Surrogate-model predictions

With ML-estimated HSE06, we obtain for Ge on B's site next to a vacancy of N in h-BN (P63/mmc) an association energy (Ge_B⁻¹ + V_N⁻¹ -> (Ge_B-V_N)⁻², isolated defects minus complex) of 3.23 eV.

With ML-predicted HSE06, we obtain for Fe on Hf's site next to Sr on Hf's site in monoclinic HfO2 (P21/c) an association energy (EF = Ev + Eg/2, isolated defects minus complex) of -0.13 eV.

Calculations on interstitial Be (Be_i) diffusion in 4H-SiC (neutral) with ML-estimated r²SCAN yield a migration barrier of 1.81 eV.

With ML-predicted HSE06, we obtain for F on As's site next to a vacancy of As in cubic BAs (F-43m) (remark: shallow levels aren't counted) a (+1/0) thermodynamic transition level above the valence band edge of 0.91 eV.

With ML-r²SCAN, we obtain for F migration by the vacancy mechanism in TiO2 (P42/mnm) (rutile, on O's site, paired with a vacancy of O, charge +3) a migration barrier of 1.04 eV.

With ML-HSE06, we obtain for the Cl_i–Cu_i complex in diamond cubic Si (Fd-3m) an association energy (Cl_i⁺¹ + Cu_i⁰ -> (Cl_i-Cu_i)⁺¹, isolated defects minus complex) of 0.51 eV.

With ML-predicted r²SCAN, we obtain for interstitial Ar (Ar_i) diffusion in wurtzite AlN (neutral) a migration barrier of 0.98 eV.

Calculations on the Ag_La–C_La complex in hexagonal La2O3 (P-3m1) with surrogate HSE06 (remark: shallow levels aren't counted) yield a (−5/−7) thermodynamic transition level above the valence band edge of 4.67 eV.

With ML-predicted HSE06, we obtain for Sn on Si's site next to a vacancy of Si in beta-Si3N4 (P63/m) (remark: shallow levels aren't counted) a (−4/−6) thermodynamic transition level above the valence band edge of 5.48 eV.

With ML-HSE06, we obtain for Li on Si's site next to interstitial F in α-quartz SiO2 (P3221) an association energy (Li_Si⁺¹ + F_i⁺¹ -> (Li_Si-F_i)⁺², isolated defects minus complex) of 1.55 eV.

Calculations on the Be_W–Ti_W complex in 2H-WSe2 (P6_3/mmc) with estimated HSE06 yield an association energy (Be_W⁻¹ + Ti_W⁻¹ -> (Be_W-Ti_W)⁻², isolated defects minus complex) of 0.23 eV.

With ML-estimated HSE06, we obtain for the Nb_Si–Ti_Hf complex in hafnon (HfSiO4) (remark: shallow levels aren't counted) a (−2/−3) thermodynamic transition level above the valence band edge of 6.51 eV.

Calculations on interstitial Ta (Ta_i) diffusion in ordered crystalline InGaZnO4 (+4 charge state) with estimated r²SCAN yield a migration barrier of 1.43 eV.

With ML-estimated r²SCAN, we obtain for interstitial Si (Si_i) diffusion in tetragonal SnO (+2 charge state) a migration barrier of 1.05 eV.

With estimated HSE06, we obtain for interstitial S (S_i) diffusion in zinc-blende InP (-2 charge state) a migration barrier of 1.15 eV.

Calculations on Mo on Y's site next to interstitial Be in cubic Y2O3 (Ia-3) with ML-HSE06 (remark: shallow levels aren't counted) yield a (0/−1) thermodynamic transition level above the valence band edge of 4.87 eV.

With surrogate r²SCAN, we obtain for F migration by the interstitial mechanism in Si2N2O (Cmc21) (orthorhombic, charge +1) a migration barrier of 1.2 eV.

With ML-predicted HSE06, we obtain for the La_Ge–Sr_Ge complex in α-quartz GeO2 (P3_121) an association energy (La_Ge⁻¹ + Sr_Ge⁻¹ -> (La_Ge-Sr_Ge)⁻², isolated defects minus complex) of 0.48 eV.

With surrogate HSE06, we obtain for the Ca_Ga–Hf_Ga complex in hexagonal GaN an association energy (p-type limit, EF = Ev, isolated defects minus complex) of 0.21 eV.

Calculations on the Al_Zr–Ta_Zr complex in monoclinic ZrO2 (P2_1/c) with ML-HSE06 (remark: shallow levels aren't counted) yield a (0/−1) thermodynamic transition level above the valence band edge of 4.82 eV.

With ML-predicted HSE06, we obtain for Hf on In's site next to a vacancy of In in bixbyite In2O3 (Ia-3) an association energy (Hf_In⁺¹ + V_In⁺¹ -> (Hf_In-V_In)⁺², isolated defects minus complex) of 0.15 eV.

With ML-predicted HSE06, we obtain for Fe on Al's site next to Ga on Al's site in alpha-Al2O3 (R-3c) an association energy (Fe_Al⁰ + Ga_Al⁰ -> (Fe_Al-Ga_Al)⁰, isolated defects minus complex) of 0 eV.

With estimated HSE06, we obtain for the Cr_i–O_i complex in C (Fd-3m) an association energy (Cr_i⁺¹ + O_i⁻² -> (Cr_i-O_i)⁻¹, isolated defects minus complex) of 4.16 eV.

Calculations on Ta on Ga's site next to a vacancy of As in zinc-blende GaAs (F-43m) with ML-HSE06 yield an association energy (Ta_Ga⁺² + V_As⁻¹ -> (Ta_Ga-V_As)⁺¹, isolated defects minus complex) of 1.32 eV.